compound & symmetry & method & refractive index at 589 nm \\
\hline
SrCuMgF₆ & P-31c, No. 163 & ML-r2SCAN shifted to the HSE06 gap & 1.40 \\